Estimated by a model fitted to DFT

monoclinic Y2MoO6(010) covered by cubic ScB12(110) was studied in surrogate r2SCAN+rVV10 (remark: this method failed a lab check: work of separation), where its work of separation equals 2.44 J m-2.
Within surrogate r2SCAN+rVV10, NiGe(111) with a Pd(111) overlayer (remark: this method has passed no lab check, and failed one on pairs that react) is found to have a work of separation of 3.8 J m-2.
Within surrogate r2SCAN+rVV10, hexagonal ScB2(0001) covered by rhombohedral PdCoO2(0001) is found to have a work of separation of 6.9 J m-2.
I4/mcm Hf2Ge(101) on Fm-3m Pt(111) was studied in surrogate r2SCAN+rVV10, where its work of separation equals 5.17 J m-2.
Within surrogate r2SCAN+rVV10, SiO2(101) (P41212) covered by palmierite-type Ba3P2O8(0001) is found to have a work of separation of 0.79 J m-2.
Within surrogate r2SCAN+rVV10, face-centered cubic Pt(100) covered by cubic V3Ge(111) is found to have a work of separation of 5.62 J m-2.
Within surrogate r2SCAN+rVV10, cubic LaTe(100) covered by body-centered cubic W(110) is found to have a work of separation of 1.95 J m-2.
HfC(001) with a Hf(0001) overlayer was studied in surrogate r2SCAN+rVV10 (remark: this method has passed no lab check, and failed one on pairs that react), where its work of separation equals 3.13 J m-2.
cubic VN(100) covered by hexagonal NbB2(10-11) was studied in surrogate r2SCAN+rVV10, where its work of separation equals 2.04 J m-2.
Within surrogate r2SCAN+rVV10, P-3m1 PtS2(0001) on R3m GeTe(11-20) is found to have a work of separation of 0.34 J m-2.
Within surrogate r2SCAN+rVV10, face-centered cubic Ac(110) covered by hexagonal Pd2Ge(10-10) is found to have a work of separation of 2.97 J m-2.
Within surrogate r2SCAN+rVV10, Pb-terminated PbTiO3(100) with a CuPd(110) overlayer (remark: this method failed a lab check: a work of adhesion's change between two substrates) is found to have a work of separation of 1.15 J m-2.
monoclinic YTaO4(010) covered by orthorhombic Au2O3(010) was studied in surrogate r2SCAN+rVV10, where its work of separation equals 1.45 J m-2.
Within surrogate r2SCAN+rVV10, Immm V3B4(110) on Fm-3m ThP(100) is found to have a work of separation of 2.42 J m-2.
rhombohedral InSe(0001) covered by orthorhombic GdAlO3(110) was studied in surrogate r2SCAN+rVV10, where its work of separation equals 0.32 J m-2.
Within surrogate r2SCAN+rVV10, Cmc21 SrBi2Ta2O9(100) on I4/mmm SrO2(001) is found to have a work of separation of 0.64 J m-2.
trigonal Er2O2Se(0001) covered by orthorhombic Ca2Ge(100) was studied in surrogate r2SCAN+rVV10, where its work of separation equals 0.84 J m-2.
Within surrogate r2SCAN+rVV10, R32 Ni3S2(10-11) on Cmcm NiB(111) is found to have a work of separation of 1.67 J m-2.
Within surrogate r2SCAN+rVV10, Zr(0001) on LiAlO2(100) (γ-LiAlO2 structure) (remark: this method failed a lab check: a work of adhesion's change between two substrates) is found to have a work of separation of 0.95 J m-2.
I4/mcm Ta2Ni(101) on Pnma BaH2(100) was studied in surrogate r2SCAN+rVV10 (remark: this method failed a lab check: work of separation), where its work of separation equals 1.94 J m-2.
Within surrogate r2SCAN+rVV10, P63/mmc BN(0001) on P63/mmc Li3As(10-10) is found to have a work of separation of 0.27 J m-2.
Within surrogate r2SCAN+rVV10, cubic CaS(100) covered by orthorhombic SrBi2Ta2O9(100) is found to have a work of separation of 1.16 J m-2.
Within surrogate r2SCAN+rVV10, monoclinic BiVO4(11-1) covered by A-Nd2O3(0001) is found to have a work of separation of 0.99 J m-2.
tetragonal Hf3Si2(110) covered by tetragonal Mo5Si3(101) was studied in surrogate r2SCAN+rVV10, where its work of separation equals 4.84 J m-2.
polar orthorhombic hafnia-structured HfO2(110) with a Zr(0001) overlayer was studied in surrogate r2SCAN+rVV10 (remark: this method failed a lab check: a work of adhesion's change between two substrates), where its work of separation equals 2.43 J m-2.
Within surrogate r2SCAN+rVV10, PtSi(011) with a Ni(111) overlayer (remark: this method has passed no lab check, and failed one on pairs that react) is found to have a work of separation of 3.57 J m-2.
LaAlO3(10−10) with a Zn(0001) overlayer was studied in surrogate r2SCAN+rVV10 (remark: this method failed a lab check: a work of adhesion's change between two substrates), where its work of separation equals 0.67 J m-2.
Within surrogate r2SCAN+rVV10, Pm-3m VRh3(110) on Pnma SrCaSn(100) (remark: this method failed a lab check: work of separation) is found to have a work of separation of 2.7 J m-2.
I-4 ZnGa2S4(100) on P63mc GaN(11-20) was studied in surrogate r2SCAN+rVV10, where its work of separation equals 0.76 J m-2.
SiO2(001) (P41212) covered by D8m W5Si3(100) was studied in surrogate r2SCAN+rVV10 (remark: this method failed a lab check: work of separation), where its work of separation equals 2.45 J m-2.
cubic LiBr(100) covered by rhombohedral RbLaSe2(0001) was studied in surrogate r2SCAN+rVV10, where its work of separation equals 0.17 J m-2.
rhombohedral La4Ti3O12(10-14) covered by rhombohedral LaAlO3(01-12) was studied in surrogate r2SCAN+rVV10, where its work of separation equals 2.36 J m-2.